Within ML-r2SCAN+rVV10 shifted to the HSE06 gap, Sr2OBrCl (space group C2/m) is found to have a n at 589 nm of 1.8. Within ML-r2SCAN meta-GGA, Mg2CdO3 (space group Cmc21, no. 36) is found to have a highest e31,f under substrate clamping of 1.7 C/m². Ba2PdCuB2 (space group P-6m2, no. 187) was studied in ML-r2SCAN meta-GGA, where its interband contribution to ε2 at 5 eV equals 4.0. Within ML-r2SCAN meta-GGA, La4Mg15Al15Zn2In2 (space group P-3m1, no. 164) is found to have a square root of the mean-square Fermi velocity of 5.2 ×10⁵ m/s. Within ML-r2SCAN with spin–orbit coupling, CaZn3Mo4Se16 (space group P1, no. 1) is found to have a SOC-corrected r2SCAN band gap of 1.0 eV. Zn2GeN2 (space group P21, no. 4) was studied in ML-r2SCAN meta-GGA, where its reflectance (λ = 633 nm) equals 24 %. B40H32N3ClO4 (space group P-1, no. 2) was studied in ML-r2SCAN+rVV10 shifted to the HSE06 gap, where its direct absorption onset at α = 10 μm⁻¹ equals 5.5 eV. Within ML-r2SCAN meta-GGA, YPtGe3 (space group I4mm) is found to have a DOS at EF of 0.23 per eV per atom. Within ML-r2SCAN meta-GGA, ZrScSn6Pt4 (space group P-3m1, no. 164) is found to have a longitudinal elastic wave velocity (vl) of 4.0 km/s. Within ML-r2SCAN meta-GGA, Rb4(SO4)Te (space group P213, no. 198) is found to have an electronic part of the polarisability (αel) of 23 Å³ per formula unit. V3Zn6P5Pd15Ru3 (space group R3m, no. 160) was studied in ML-r2SCAN meta-GGA, where its elastic stiffness constant C33 equals 269 GPa. Ti4(C2O4)(PO4)2 (space group P21/c) was studied in ML-r2SCAN with spin–orbit coupling, where its CB spin splitting equals 0 meV.